Values estimated by a neural network for possibly hypothetical materials (not simulated directly).

Calculations on amorphous Si50Ta41Sr6Sc3 oxide with ML-HSE06 (remark: a learned potential made the glass) yield a predicted gap with tail states of 5.1 eV.
Calculations on amorphous Si54La42Y4 oxide with ML-r²SCAN (remark: a learned potential made the glass) yield a predicted gap with tail states of 4.6 eV.
Calculations on amorphous Si$_{31}$Ge$_{13}$Ga$_{26}$S$_{30}$ with ML-r²SCAN+D3 (remark: a learned potential made the glass) yield a predicted gap without tail states of 1.7 eV.
Calculations on amorphous Bi$_{44}$Si$_{19}$Se$_{37}$ with ML-HSE06 (remark: a learned potential made the glass) yield a predicted gap without tail states of 1.7 eV.